Approximate values from a learned model for known or invented materials (not first-principles results).

Calculations on FrNbF6 in #132 with ML-r2SCAN and HSE06 yield an ε(0) of 6.02.
With ML-r2SCAN, we obtain for Ta on a SiGe(100) substrate an interfacial energy σ of 0.32 J m-2.